The following values are all machine-learning estimates of the named functional's results, rather than calculations or measurements. Some random noise has been added.

The entry for the complex formed when the Ni_i defect joins a vacancy decorated with two C on adjacent substitutional sites in diamond-cubic Ge (remark: all defects neutral) records the ML-estimated HSE06 interstitial-to-cluster binding energy as about 3.4 eV.
With ML-estimated r2SCAN+rVV10, the film-substrate work of separation (including relaxation, with the impurity remaining on the surface where it is more stable) for WO2(111) (tugarinovite type) covered first with chromium at a coverage of 0.56 ML and then with W(110) (remark: this method has passed no lab check, and failed one on pairs that react) is 2.8 J/m².
In ML-estimated r2SCAN, the relaxed work of separation (cost per unit area of detaching the film, with the impurity on the more favourable face) associated with the NiAl(110)/MgF2(100) (rutile type) boundary decorated with aluminum at an areal density of 6.4 nm^-2 (remark: not checked against measurements) is 0.14 J/m².
What does ML-estimated HSE06 give for the complex binding energy for neutral defects (energy cost of separating the pair) of Fe on a lattice site complexed with Ag in an interstitial position (Fe_Ge–Ag_i) in diamond-cubic Ge? 1.6 eV.
The entry for boron substituting for Si at the junction of NiAl and Si(110) (remark: an idealized interface) records the ML-estimated r2SCAN best-site segregation energy as -0.9 eV.
ML-estimated HSE06 predicts the binding energy (positive if they attract) (between neutral defects) for a complex of the O vacancy and an As-on-Al substitution in theta-Al₂O₃ to be about 3.3 eV.
We report the ML-estimated r2SCAN+rVV10 relaxed film-substrate work of separation for La(111) on TaB(111) (CrB type) with 8.8 chlorine atoms per square nanometre trapped beneath the film (remark: this method has passed no lab check, and failed one on pairs that react) as about 1.2 J/m².
The ML-estimated r2SCAN functional places the segregation energy (negative when the best interface site is more stable than a site inside the semiconductor) for an extra lithium atom between lattice sites at an interface site in the a-Al2Hf2O7/Si(001) stack (remark: an idealized interface; a learned potential made the glass) at -1.8 eV.
Based on ML-estimated r2SCAN, the interface segregation energy (lowest-energy interface site minus semiconductor bulk site) for an extra cobalt atom between lattice sites at the a-Ti0.8B0.2O1.63N0.18/SiGe(001) interface (remark: an idealized interface; a learned potential made the glass) is estimated at -0.2 eV.
The ML-estimated HSE06 data give the pair binding energy (positive = bound) for neutral defects for a complex of the Mn interstitial and a Pt-on-La substitution in rhombohedral lanthanum aluminium oxide as about 3.38 eV.
For Bi on N's site next to Na on Al's site in wurtzite AlN (P63mc), the binding energy of the complex for neutral pair from neutral constituents (energy released on pairing) at the ML-estimated HSE06 level of theory is about 3.3 eV.
In this work, the E_bind (energy released on pairing) for neutral defects for a substitutional Te dopant neighboring a substitutional N dopant in germanium at the ML-estimated HSE06 level is about 1.9 eV.
The ML-estimated r2SCAN prediction for the segregation energy (best interface site versus semiconductor bulk, negative values favour pile-up) of one beryllium atom in place of a host Ge atom at the interface between Ni2P and Ge(001) (remark: an idealized interface) is -0.8 eV.
The impurity-modified work of separation that ML-estimated r2SCAN+rVV10 assigns to the Al(001)/MgO(001) (rock salt type) boundary decorated with 0.40 ML of silicon (remark: this method failed a lab check: a work of adhesion's change between two substrates) is 0.6 J/m².
In the ML-estimated HSE06 description of Cl on Si's site next to interstitial Au in diamond cubic Si (Fd-3m), the association energy for neutral defects (positive = bound) is about 2.4 eV.
Our ML-estimated r2SCAN estimate of the minimum segregation energy (interface minus semiconductor interior, at the most favourable site) for the Ni2Si (Co2Si type)/Ge(001) heterointerface hosting interstitial hydrogen (remark: an idealized interface) is -1.7 eV.
[ML-estimated r2SCAN+rVV10] The work of separation after relaxation for an overlayer of Ir(111) on Ta2O5(110) (B-type pentoxide type) with 8.2e14 atoms/cm² of chlorine at the buried interface (remark: this method failed a lab check: a work of adhesion's change between two substrates) is 0.5 J/m².
For the V_Se defect paired with nitrogen occupying one Se site at nearest-neighbour distance in 1L MoSe2, the defect-pair binding energy (all species neutral, positive for attraction) expected from ML-estimated HSE06 is 2.5 eV.
